Predictions of a model fitted to DFT for known or invented materials (not first-principles results):

We ran ML-r²SCAN+rVV10 on BaCdBe2S4 (Pc) and found that its volume is 20.7 Å³ per atom. When Nb2Hf3C5 (C2/m) is calculated with ML-r2SCAN, the volume is 12.0 Å³ per atom. When La2NaNO2 (P-3m1) is calculated with ML-r2SCAN, the volume is 16.6 Å³ per atom. When Li6CrFeSnSbO10 (Pmm2) is calculated with ML-r²SCAN+U, the volume is 9.76 Å³ per atom. We ran ML-rev-vdW-DF2 on Zr7NiTe14 (P-3) and found that its volume is 28.8 Å³ per atom. When Dy2W4Se11 (P3) is calculated with ML-r²SCAN+rVV10, the volume is 22.6 Å³ per atom. We ran ML-r2SCAN on MnPdCuGa (R3) and found that its volume is 14.2 Å³ per atom. When HgSb4 (P-1) is calculated with ML-r2SCAN, the volume is 31.6 Å³ per atom. We ran ML-r2SCAN on Sc3Na11 (Immm) and found that its volume is 33.6 Å³ per atom. We ran ML-r²SCAN+rVV10 on PuI2Cl2 (Cmmm) and found that its volume is 36.1 Å³ per atom. When Ge2H5N3NaO4PS (P-1) is calculated with ML-r²SCAN+rVV10, the volume is 11.9 Å³ per atom. When Ti3CuSe6 (R-3) is calculated with ML-r2SCAN, the volume is 20.5 Å³ per atom.